Surrogate-model predictions

α-quartz GeO2 [P3121], interstitial Be next to interstitial Be by estimated HSE06 => pairing energy (isolated defects minus complex) for neutral defects 0.78 eV
ordered Hf0.5Zr0.5O2 [Pc, No. 7], complex formed by a substitutional zinc impurity at the hafnium site and a substitutional scandium impurity at the hafnium site, atomically ordered alloy by ML-predicted HSE06 => pairing energy (isolated defects minus complex) for (Sc_Hf–Zn_Hf) (q = -1) from Sc_Hf (q = -1) + Zn_Hf (q = 0) 0.54 eV
aluminium (Al), vacancy-mediated iodine diffusion on the aluminum sublattice by ML-estimated r2SCAN => migration barrier 1.18 eV
indium gallium zinc oxide (InGaZnO4) [P2/m, No. 10], complex formed by a substitutional calcium impurity at the gallium site and a substitutional boron impurity at the indium site, atomically ordered alloy by ML-estimated HSE06 (remark: shallow levels aren't counted) => transition level ε(-1/0) measured from the VBM 0.97 eV
cubic Y2O3 [Ia-3], Mo on Y's site next to Na on Y's site by estimated HSE06 (remark: shallow levels aren't counted) => transition level ε(+1/+2) measured from the VBM 0.29 eV
α-aluminium oxide, complex formed by a substitutional zinc impurity at the aluminum site and a substitutional tantalum impurity at the aluminum site by estimated HSE06 => pairing energy (isolated defects minus complex) for Fermi level at the conduction band minimum -0.61 eV
monoclinic gallia, gallium divacancy by ML-estimated HSE06 => pairing energy (isolated defects minus complex) for (V_Ga–V_Ga) (q = -6) from V_Ga (q = -3) + V_Ga (q = -3) -1.83 eV
zinc(II) oxide (ZnO), complex formed by a substitutional tantalum impurity at the zinc site and a substitutional silver impurity at the zinc site by estimated HSE06 => pairing energy (isolated defects minus complex) for (Ag_Zn–Ta_Zn) (q = +1) from Ag_Zn (q = -1) + Ta_Zn (q = +2) 1.11 eV
molybdenite (molybdenum(IV) sulfide) [P63/mmc, No. 194], complex formed by a nickel interstitial and a substitutional boron impurity at the molybdenum site by ML-HSE06 (remark: shallow levels aren't counted) => transition level ε(-1/0) measured from the VBM 0.13 eV
zinc(II) selenide (ZnSe), vacancy-mediated manganese diffusion on the zinc sublattice, net charge 0 by estimated r2SCAN => migration barrier 1.56 eV
rock-salt tantalum monocarbide, vacancy-mediated tin diffusion on the carbon sublattice by estimated r2SCAN => migration barrier 4.77 eV
β-Si3N4 [P63/m], Ge on Si's site next to interstitial Li by ML-estimated HSE06 => pairing energy (isolated defects minus complex) for Fermi level in the middle of the gap 0.09 eV